Surrogate-model predictions

bixbyite Y2O3, +5 state of interstitial Bi
functional: ML-HSE06
diffusion barrier: 2.16 eV

ZrSiO4 [I41/amd], Ge_i(+4), zircon-type
functional: ML-estimated HSE06
long-range migration barrier: 1.24 eV

BN, interstitial Br in the -1 charge state, zinc-blende
functional: ML-predicted HSE06
migration barrier: 2.48 eV

GaAs [F-43m], migration of interstitial Cu, zinc-blende, charge 0
functional: estimated r2SCAN
diffusion barrier: 0.29 eV